Estimates, from a fitted model

ML-estimated band gap [eV]:
CsLiNd₂S₄, 3.23
Cl₆In₂NaV, 1.90
LiGd₀.₀₅Ga₀.₉₅Cl₄, 5.66
AlCuLa₃Se₇, 2.05
CaW₀.₄₄Mo₀.₅₆O₄, 4.36
Nb₀.₁₇V₀.₈₃S₂, 0.53
Ba₂DyNb₀.₀₆Sb₀.₉₄O₆, 4.08
Mg₀.₂₃Co₀.₇₇SiN₂, 2.66
Ca₂O₁₈S₅V₃, 2.49
CuGePrSe₃ (Pnma), 1.37
Ga₀.₇₉₆Al₀.₂₀₄As₀.₂Sb₀.₈, 0.94
PtN2C2, 3.25
Mg₂N₃V, 2.48
LaPt₀.₀₅PSn₀.₉₅O₄, 3.19
Tb2CuO4, 1.52
BiLaO₈V₂, 2.62
Zn0.92Mg0.08S (P63mc), 3.68
CCl₂N₃Pb₂, 3.12
Ni₂O₂Se₂Sr₂Zn (I4/mmm), 1.16
Ti₀.₀₄Ge₀.₉₆O₂, 4.58
Fe₀.₇₅Mg₀.₂₅Br₃O₉, 2.69
As₃Dy₃O₇Re₂Zn₃, 1.23
Na₄P₂Se₇, 2.41
AgAl0.75Ga0.25Se2, 2.38